Estimates, from a fitted model

# ML-estimated Debye temperature [kelvin]; ML-estimated compression modulus [GPa]; ML-estimated enthalpy of formation ΔH_f [eV atom⁻¹]
Ni3BO2 is 432, 170, -1.08
KVS2 is 302, 47, -1.28
GeSc2S is 426, 90, -1.55
P2Pt2Au is 229, 170, -0.41
BaCo2 is 169, 55, 0.14
NaOs2O6 is 352, 160, -1.22
Co7.52Ni1.48S8 is 413, 110, -0.51
potassium tetrasulfide is 213, 16, -0.80
CuNiSb6 is 224, 70, -0.09
TaPdSe2 is 191, 79, -0.74
GdNi4Pt is 331, 160, -0.42
CoCu2Sn is 312, 140, -0.01
La7Ni2Te2 is 171, 42, -0.77
CoV2 is 443, 200, -0.15
InClO is 242, 37, -1.70
EuRu2 is 216, 130, -0.13
Rh1.08Ge0.98Si0.02 is 334, 160, -0.58
Ag3Ni2SbO6 is 311, 130, -1.00
CeMg2PPt2 is 252, 110, -1.03
Sb2PdFe is 273, 110, -0.27
CeSb2Pt2 is 195, 100, -0.94
BaLi2.76Cd10.24 is 209, 42, -0.22
Re0.74Os0.26 is 428, 380, -0.11
Mn3Ni5 is 431, 150, -0.16
ZrPt2B2C is 353, 250, -0.58
cubic TaTiCoC3 (Fm-3m) is 603, 280, -0.52
Na2Ni3Se4 is 218, 39, -0.62
LaAgSn is 246, 62, -0.64
DyRh4C4 is 392, 210, -0.22
P-1 C6H11SGe is 233, 9, -0.06
NdInNi2 is 243, 80, -0.40
ZrV5SbTe9 is 225, 60, -0.60